Properties predicted by machine learning for possibly hypothetical materials (not first-principles results).

ML-DFT (r2SCAN) predicts that the O impurity in Au at T = 600 K has a ΔG_seg at grain boundaries of -0.37 eV.
ML-hybrid DFT (HSE06) gives an Al atom occupying a Zr lattice site in Sr2ZrO4 (space group I4/mmm) (remark: further charges may be stable) a (-1/0) thermodynamic transition level above the valence band edge of 0.80 eV.